# ML estimates for known or invented materials (not first-principles results)

## AgGaTe₂ (I-42d, no. 122), Ga self-interstitial (Gaᵢ)
ML-HSE results
remark: further charges may be stable
E(1+/0) - E_VBM: 1.27 eV

## amorphous Si24S35Se24Te17
an ML model of a learned potential results
mass density (ρ): 2.95 g/cm³

## Pd₂Rh₂Au₃ (10-11) (P6/mmm, no. 191)
ML-r²SCAN results
E_surf: 1.47 J/m²

## Sr2CuO3 (Immm)
ML-r²SCAN+U results
remark: without LO-TO splitting
highest phonon wavenumber at q = 0 (without LO–TO splitting): 522 cm-1

## KAgH₂Cl₄ (I222, no. 23)
ML-r²SCAN+rVV10 results
average electron effective mass: 0.47 m_0

## SrNa₂MgV₂O₈ (Cmcm, no. 63), Mg vacancy (Vac(Mg))
ML-r²SCAN with HSE06 band edges results
remark: further charges may be stable
E(0/1-) - E_VBM: 1.37 eV

## Gd₅Cu₅Si₃SbPd₂ (Cmmm, no. 65)
ML-r²SCAN results
ħω_p: 2.73 eV

## V₅Zn₂Te₉P₂O₇ (C2, no. 5)
ML-r²SCAN+U results
predicted energy gap: 0.03 eV